Estimated by a model fitted to DFT

| formula | functional | interface separation energy [J m-2] |
|---|---|---|
| TmOI(001) (P4/nmm)/ZnGa2O4(100) (Fd-3m) | surrogate r2SCAN+rVV10 | 0.3 |
| BaMoO3(100) (Pm-3m)/NbIr3(110) (Pm-3m) | surrogate r2SCAN+rVV10 | 3.1 |